# Machine-learning estimates for possibly hypothetical materials (not first-principles results)

Si2B3O7N (R32), (11-23) surface, from the bulk band edges; ML-HSE; ionization energy: 8.77 eV
PdZnF$_{6}$ (R$\bar{3}$), (0001) surface, from the bulk band edges; ML-HSE; ionization energy: 11.64 eV
SnBi$_{2}$O$_{5}$ (Cmc2$_{1}$), (100) surface, from the bulk band edges; ML-r²SCAN; ionization energy: 6.92 eV
Y2CoTiO6 (P21/c), (010) surface, from the bulk band edges; ML-r²SCAN+U; ionization energy: 5.96 eV
ZnSrOSe (Cmc2$_{1}$), (310) surface, from the bulk band edges; ML-HSE; ionization energy: 5.43 eV
Na$_{2}$CrO$_{8}$Mn$_{2}$ (Ccc2), (100) surface, from the bulk band edges; ML-HSE; ionization energy: 6.85 eV
GeAs2Te2Se2 (R-3m), (0001) surface, from the bulk band edges; ML-r²SCAN+rVV10; ionization energy: 4.66 eV
Sc$_{2}$Pd$_{3}$S$_{6}$ (P6$_{3}$/mmc), (10$\bar{1}$4) surface, from the bulk band edges; ML-r²SCAN+rVV10; ionization energy: 5.72 eV
AlLiB$_{4}$C$_{4}$ (C2/m), (001) surface, from the bulk band edges; ML-HSE; ionization energy: 3.45 eV
FeSbO$_{4}$ (C2/m), (20$\bar{1}$) surface, from the bulk band edges; ML-HSE; ionization energy: 9.03 eV
MoCaO$_{4}$ (I4$_{1}$/amd), (110) surface, from the bulk band edges; ML-HSE; ionization energy: 9.02 eV
PN$_{4}$H$_{8}$I (P4/nbm), (001) surface, from the bulk band edges; ML-r²SCAN; ionization energy: 6.00 eV
Gd$_{2}$O$_{4}$ (C2/m), (11$\bar{1}$) surface, from the bulk band edges; ML-r²SCAN; ionization energy: 5.72 eV
CrMoO4F (C2/m), (201) surface, from the bulk band edges; ML-r²SCAN; ionization energy: 7.63 eV
C9H13CuN4S4 (P-1), (001) surface, from the bulk band edges; ML-r²SCAN; ionization energy: 5.10 eV
NbMnO$_{4}$ (P$\bar{1}$), (1$\bar{1}$0) surface, from the bulk band edges; ML-r²SCAN+U; ionization energy: 6.63 eV
FrSeO2F (P21/m), (013) surface, from the bulk band edges; ML-HSE; ionization energy: 6.88 eV
BaSc4Zn3Ag4S12 (I-42m), (001) surface, from the bulk band edges; ML-r²SCAN+rVV10; ionization energy: 5.49 eV
Li4Ge2Si3O12 (R-3c), (11-20) surface, from the bulk band edges; ML-r²SCAN; ionization energy: 7.97 eV
BiZnBeSbS$_{5}$ (P1), (010) surface, from the bulk band edges; ML-r²SCAN+rVV10; ionization energy: 6.01 eV
W$_{3}$HgBe$_{3}$Hf$_{3}$O$_{19}$ (P1), (1$\bar{1}$0) surface, from the bulk band edges; ML-r²SCAN; ionization energy: 7.71 eV
IrGa(BO3)2 (P-1), (11-1) surface, from the bulk band edges; ML-r²SCAN+U; ionization energy: 6.29 eV
C$_{15}$H$_{11}$NO$_{2}$S$_{6}$ (P$\bar{1}$), (100) surface, from the bulk band edges; ML-r²SCAN; ionization energy: 4.90 eV
NbSnBaN$_{3}$ (I4mm), (110) surface, from the bulk band edges; ML-HSE; ionization energy: 4.02 eV
Co2GaRh3S8 (R-3m), (01-12) surface, from the bulk band edges; ML-r²SCAN+rVV10; ionization energy: 5.61 eV
Al2MoO6 (P42/mnm), (301) surface, from the bulk band edges; ML-HSE; ionization energy: 8.31 eV
NaBSe$_{2}$ (I$\bar{4}$2d), (100) surface, from the bulk band edges; ML-HSE; ionization energy: 5.71 eV
Ba2NiN2 (I4/mmm), (001) surface, from the bulk band edges; ML-r²SCAN; ionization energy: 2.02 eV
BeCd$_{3}$S$_{8}$ (R3), (01$\bar{1}$2) surface, from the bulk band edges; ML-HSE; ionization energy: 5.81 eV
Mg3(BO3)2 (Pnnm), (141) surface, from the bulk band edges; ML-HSE; ionization energy: 7.87 eV
NbK$_{3}$Te$_{4}$ (Pnma), (101) surface, from the bulk band edges; ML-HSE; ionization energy: 4.68 eV
TlHF2 (I4/mcm), (101) surface, from the bulk band edges; ML-HSE; ionization energy: 6.72 eV